Calculated results with some random noise added

* β-Ga2O3, C on the O sublattice immediately neighbouring the Cl-on-O substitution: approximate HSE06 binding energy for E_F pinned at the conduction band's bottom 1.4 eV
* wurtzite GaN, Ca_Ga-S_N pair: approximate HSE06 Fermi-level-dependent binding energy at the valence band's top 0.06 eV
* bulk 2H-MoS2, nearest-neighbour pair of a vacant S site and the N-on-S substitution: approximate HSE06 (remark: N_S–v_S(-2) has its parts in two layers; at or just beyond a band edge in HSE06) transition level above valence band (-1/-2) 1.26 eV
* monoclinic HfO2 [P21/c], Sc-on-Hf substitution with Ta occupying one Hf site as its nearest neighbour: approximate HSE06 binding energy with the Fermi level at the conduction band's bottom -0.09 eV
* monoclinic ZrO2 [P21/c], niobium in place of one zirconium atom beside gallium replacing a zirconium atom: approximate HSE06 transition level for +1/0 relative to the VBM 0.46 eV
* Si3N4, interstitial Ge atoms with charge +2, β-phase: approximate HSE06 hopping barrier for long-range diffusion (along [0 0 1]) 0.66 eV
* SiGe [F-43m], +1 state of the Hf interstitial, ordered zinc-blende, unpaired electrons: 3: approximate HSE06 (remark: If the spin changes on the way, to 1 unpaired electrons, the barrier in r2SCAN could be as low as 1.88 eV; If the spin changes on the way, to 1 unpaired electrons, the barrier in HSE06 could be as low as 1.95 eV) activation energy for migration (in all three dimensions) 2.24 eV
* alpha-quartz SiO2, C_O-Mg_Si pair: approximate HSE06 (remark: C_O–Mg_Si(+1) may not be converged) +1/0 level, VBM-referenced 4.83 eV
* wurtzite AlN, single Hf atom replacing Al paired with Ge occupying one Al site at nearest-neighbour distance: approximate HSE06 binding energy (positive if they attract) (between neutral defects) 1.75 eV
* SiC [P63mc], vanadium migration by the interstitial mechanism, 4H, charge 0, unpaired electrons: 1: approximate HSE06 (remark: The lowest form's or the saddle's largest moves, in the smaller cell and then in HSE06, add up to over 0.8 Å, so HSE06's value is less sure) migration barrier within the (0 0 1) plane 2.99 eV
* GaP [F-43m], migration of interstitial magnesium, zinc-blende, charge +2: approximate r2SCAN rate-limiting migration barrier (in all three dimensions) 1.14 eV
* rutile SnO2, Al at a Sn site paired with Al on the Sn site: approximate HSE06 binding energy (positive if they attract) (Al_Sn(0) + Al_Sn(+1) → Al_Sn–Al_Sn(+1)) 0.38 eV